Estimates from a network trained on simulations for real and hypothetical materials (not first-principles results).

We ran ML-r²SCAN on Cd₂SnGeP₄ (I4̄, tetragonal) and found that its high-frequency dielectric constant is 11.

We ran ML-r²SCAN on Tl₂P₂S₆ (Immm, orthorhombic) and found that its ε_elec from r2SCAN is 5.4.

We ran ML-r²SCAN on Mn₂Al₃B₉As₄P₁₂ (P2₁, monoclinic) and found that its ε_elec from r2SCAN is 13.

We ran ML-r²SCAN on LaSnSbS6 (P312) and found that its ε_elec from r2SCAN is 6.9.

When NaZnBr₃ (sodium zinc bromide) (P1, triclinic) is calculated with ML-r²SCAN, the ε_elec from r2SCAN is 3.0.

We ran ML-GGA-PBEsol on CsNaCd3O4 (Cm) and found that its high-frequency dielectric constant is 5.3.

When TlAg3Ru2O6 (C2/m) is calculated with ML-HSE06, the high-frequency dielectric constant is 9.

When LiYbYWO₆ (P1, triclinic) is calculated with ML-r²SCAN0, the high-frequency dielectric constant is 4.6.

We ran ML-r²SCAN+U and HSE06 on MgFeSi₂O₆ (C2/c, monoclinic) and found that its high-frequency dielectric constant is 2.9.

We ran ML-r²SCAN and r²SCAN+rVV10 on Li4SrBi2 (R-3m) and found that its high-frequency dielectric constant is 9.

When Cs₂MgS₂ (cesium magnesium sulfide) (Ibam, orthorhombic) is calculated with ML-r²SCAN, the ε_elec from r2SCAN is 3.5.

We ran ML-r²SCAN on nickel aluminum oxide (NiAl₂O₄) (C2, monoclinic) and found that its ε_elec from r2SCAN is 3.6.

When Fe₆CuWO₁₂ (iron copper tungsten oxide) (P1̄, triclinic) is calculated with ML-HSE06, on the structure from r²SCAN+U, the high-frequency dielectric constant is 5.9.

We ran ML-r²SCAN and HSE06 on Lu₆Sc₂AlBi₃O₁₈ (C2/m, monoclinic) and found that its high-frequency dielectric constant is 4.4.

When Sr₆In₃Si₃AsN₁₀ (Pmn2₁, orthorhombic) is calculated with ML-r²SCAN, the ε_elec from r2SCAN is 5.7.

When Li6CuBi4O10 (P-42m) is calculated with ML-r²SCAN and HSE06, the high-frequency dielectric constant is 4.3.